Machine-learning estimates, not calculations

formula, method, ideal work of separation [J/m²]
niobium disilicide (10-10) on samarium(0001), surrogate r2SCAN+rVV10, 3.09